Wherever a method is named below, the value is a machine-learned estimate of what it would give, not a calculation or measurement. Some random noise has been added.

The ML-predicted HSE value of the binding energy of the complex (energy released on pairing) for neutral defects for Mo on Y's site next to interstitial N in cubic Y2O3 (Ia-3) is 3.1 eV.
For a complex of the Fe interstitial and the H interstitial in α-quartz GeO2 (P3_121), the ML-predicted HSE Eb (neutral defects, > 0 is attractive) is about 1.06 eV.
We consider a defect pair in MoS2 monolayer with the S monovacancy next to a single Ru adatom, for which the ML-predicted HSE neutral-state binding energy is 2.7 eV.
As for interstitial Li next to interstitial Ta in cubic Y2O3 (Ia-3), the association energy (neutral pair from neutral constituents, energy cost of separating the pair) with ML-predicted HSE comes out at 0.21 eV.
We report the ML-predicted HSE binding energy (positive if they attract) (between neutral defects) for Se-site P neighboring W-site P in 2H-WSe₂ (P6₃/mmc, #194) as 0.5 eV.
At the ML-predicted HSE level, the association energy (energy released on pairing) for neutral pair from neutral constituents for a complex of substitutional calcium on the magnesium site and interstitial hydrogen in magnesium oxide (MgO) is 0.91 eV.
The ML-predicted HSE number for the pair binding energy (neutral defects, energy released on pairing) of the P(W)–O(S) pair in 2H-WS2 (P63/mmc) is 0.41 eV.
If ML-predicted HSE is used for Sn on N's site next to interstitial Mn in Si2N2O (Cmc21), the resulting E_b for neutral defects (energy cost of separating the pair) is about 5.3 eV.
Next is a pair of adjacent defects in MoS2 monolayer comprising one Pt atom in place of a host Mo atom and the Cr-on-Mo substitution (remark: all defects neutral), where ML-predicted HSE puts the defect-defect binding energy at 0.85 eV.
Going by ML-predicted HSE, the binding energy of the complex (positive means attraction) for neutral pair from neutral constituents for a defect pair of a boron-on-zinc substitution and a bromine-on-selenium substitution in zinc blende ZnSe (F-43m) should be 0.5 eV.
Question: For a defect pair of a Sn substitutional on Hf and B in an interstitial position in hafnium(IV) oxide (Pca21), what is the binding energy (positive if they attract) (between neutral defects) in ML-predicted HSE? Answer: 1.0 eV.
Note that the ML-predicted HSE binding energy E$_{b}$ (neutral pair from neutral constituents, positive means attraction) for an As–Br defect pair (As$_{O}$–Br$_{O}$) in bixbyite In$_{2}$O$_{3}$ is about 0.7 eV.
Checked the ML-predicted HSE E_bind (> 0 is attractive) for neutral defects for Nb on Si's site next to Te on N's site in beta-Si3N4 (P63/m) and got about 0.8 eV.
Q: What is the ML-predicted HSE E_bind (energy released on pairing) for neutral pair from neutral constituents for a strontium–scandium defect pair (Sr_Ti–Sc_i) in rutile (titania)? A: 4.28 eV.
